Approximate values: calculated results with some random noise added.

For the metastable trap depth Ec − Et (-2/-3) of aluminum-site hafnium paired with aluminum-site silicon (Hf_Al–Si_Al) in alpha-Al2O3, approximate HSE06 yields 0.4 eV.
If approximate HSE06+SOC is used for a GaAs/GaAsP (P content 31.25%) heterostructure on a (001) GaAs0.6875P0.3125 substrate, the resulting ΔEc (GaAs0.6875P0.3125 relative to GaAs) is about 0.18 eV.
Approximate HSE06 predicts the E_mig along [0 0 1] for interstitial germanium diffusion in monoclinic ordered Hf0.5Zr0.5O2 (Pc, ordered ferroelectric, q=0) to be 1.16 eV.
Method: approximate HSE06; property: binding energy of the complex for neutral pair from neutral constituents (positive = bound); structure: carbon on a lattice site paired with silicon on a lattice site (C_Ge–Si_Ge) in alpha-Ge; value: 0.20 eV.
The highest saddle-point energy for solute jumps obtained with approximate r2SCAN for diffusion of tantalum-site gold via tantalum vacancies in cubic Ta (Im-3m, bcc) is about 1.5 eV.
The short answer is that the approximate HSE06 binding energy of the complex for Fermi level at the host's own trapped hole's level (positive = bound) for hafnium-site strontium paired with a hydrogen interstitial (Sr_Hf–H_i) in baddeleyite-type HfO2 (remark: the host may rearrange around Sr_Hf–H_i(+2); a lower state of Sr_Hf–H_i(+2) may be missing; the host may rearrange around Sr_Hf(+2)) is -0.01 eV.
With approximate r2SCAN, the trap level Et − Ev (0/-1) for Ge on Si's site next to Ti on Si's site in 4H-SiC (P63mc) is 3.17 eV.
This section concerns hafnium-site scandium paired with hafnium-site zirconium (Sc_Hf–Zr_Hf) in monoclinic HfO2 (P21/c), whose trap level Et − Ev (+1/0) in approximate HSE06 is about 0.04 eV.
Evaluating the binding energy of the complex for Fermi level at the host's own trapped hole's level (positive = bound) for a strontium monovacancy paired with a strontium monovacancy (V_Sr–V_Sr) in antiferrodistortive SrTiO3 (remark: sensitive to the host's soft mode; the perfect host can distort, which the reference lacks; the host may rearrange around v_Sr–v_Sr(0); the host may rearrange around v_Sr(0)) with approximate HSE06 gives about 0.5 eV.
Evaluating the segregation energy from bulk GaN for interfacial N-site Bi in the AlN/GaN(0001) heterostructure (2D concentration of 2.85×10¹⁴ atoms per cm²) with approximate HSE06 gives about 0.02 eV.
With approximate r2SCAN+rVV10, the unrelaxed work of separation W_sep for the 1L-GaTe/NbS2 interface is about 0.1 J m-2.
If you need the electron injection barrier shift for As for Si in plane 2 (site 1, with 4 Si as neighbours) at a contact of amorphous Ti0.33Si0.67 on Si, sample 2, approximate r2SCAN (VASP, relaxed) gives -0.2 eV.
Our approximate HSE06+SOC estimate of the electron injection barrier shift for wide model 3 of the a-Ti0.50Si0.50/Si interface with Ga_Si in plane 5 (site 3, 4 Si in the first shell) is about 0.60 eV.
Our approximate PBE0 estimate of the binding energy of the complex for Si_In^{+1} + Ti_In^{+1} → (Si_In–Ti_In)^{+2} (positive = bound) for indium-site silicon paired with indium-site titanium (Si_In–Ti_In) in bixbyite In2O3 is -0.1 eV.
Modelling hafnium-site titanium paired with hafnium-site zirconium (Ti_Hf–Zr_Hf) in monoclinic HfO2 (P21/c) with approximate r2SCAN, one finds that the binding energy of the complex for Ti_Hf^{-1} + Zr_Hf^{0} → (Ti_Hf–Zr_Hf)^{-1} (positive = bound) is -0.4 eV.
